{"formula": "BaVN2", "sg": "R-3m", "xc": "ML-GGA-PBEsol", "shear modulus of elasticity [GPa]": 48.9}
{"formula": "YIr3Sn2", "sg": "P6/mmm, No. 191", "xc": "ML-r²SCAN", "shear modulus of elasticity [GPa]": 83}
{"formula": "InZnCl2", "sg": "Cmme", "xc": "ML-r²SCAN", "shear modulus of elasticity [GPa]": 6.4}
{"formula": "Y2Sc9Be2Bi5O9", "sg": "Pmm2, No. 25", "xc": "ML-r2SCAN+rVV10", "shear modulus of elasticity [GPa]": 50}
{"formula": "NpSb10Os3O24", "sg": "P63, No. 173", "xc": "ML-r²SCAN", "shear modulus of elasticity [GPa]": 29.6}
{"formula": "B5Y11O24", "sg": "P1, No. 1", "xc": "ML-r²SCAN", "shear modulus of elasticity [GPa]": 69}
{"formula": "Co4SnO2", "sg": "I4/mmm", "xc": "ML-r²SCAN", "shear modulus of elasticity [GPa]": 46.6}
{"formula": "Rh2ZrIn", "sg": "I4/mmm, No. 139", "xc": "ML-r²SCAN", "shear modulus of elasticity [GPa]": 78}
{"formula": "Pd2Pt8Zn", "sg": "C2/m", "xc": "ML-r²SCAN", "shear modulus of elasticity [GPa]": 68}
{"formula": "Ta6Nb3Te2S3", "sg": "P21/m, No. 11", "xc": "ML-r²SCAN", "shear modulus of elasticity [GPa]": 56}
{"formula": "Zn2Co3O8", "sg": "P-1", "xc": "ML-r2SCAN+U+rVV10", "shear modulus of elasticity [GPa]": 58}
{"formula": "UNi9Ge2", "sg": "P4/mmm, No. 123", "xc": "ML-r²SCAN", "shear modulus of elasticity [GPa]": 81}
{"formula": "Ba3Y3SbAs2", "sg": "I4/mmm, No. 139", "xc": "ML-r2SCAN+rVV10", "shear modulus of elasticity [GPa]": 21.6}
{"formula": "Pd15Sn4", "sg": "I-43d, No. 220", "xc": "ML-r²SCAN", "shear modulus of elasticity [GPa]": 40.1}
{"formula": "Ba2Pa2O7", "sg": "Fd-3m, No. 227", "xc": "ML-GGA-PBEsol", "shear modulus of elasticity [GPa]": 50}
{"formula": "In3BS6", "sg": "I41/amd", "xc": "ML-r²SCAN", "shear modulus of elasticity [GPa]": 26.1}
{"formula": "Zn7Fe4Co4Rh", "sg": "P3m1, No. 156", "xc": "ML-r²SCAN", "shear modulus of elasticity [GPa]": 54}
{"formula": "Y9AlIn2O18", "sg": "R3, No. 146", "xc": "ML-r²SCAN", "shear modulus of elasticity [GPa]": 61}
{"formula": "AcYAs5P5O28", "sg": "P-1, No. 2", "xc": "ML-r²SCAN", "shear modulus of elasticity [GPa]": 48.2}
{"formula": "Tl7Fe22Ag7O40", "sg": "Cm, No. 8", "xc": "ML-r2SCAN+U", "shear modulus of elasticity [GPa]": 21.2}
{"formula": "Nb7Sn4P17Pd7", "sg": "P4/mmm", "xc": "ML-r²SCAN", "shear modulus of elasticity [GPa]": 59}
{"formula": "Pt2CrSe4", "sg": "C2/m, No. 12", "xc": "ML-r²SCAN", "shear modulus of elasticity [GPa]": 34.3}
{"formula": "ZnRuSb", "sg": "P4/nmm, No. 129", "xc": "ML-r2SCAN+rVV10", "shear modulus of elasticity [GPa]": 49.0}
{"formula": "Cs2Nb3In3Ge3O19", "sg": "P42nm, No. 102", "xc": "ML-r²SCAN", "shear modulus of elasticity [GPa]": 65}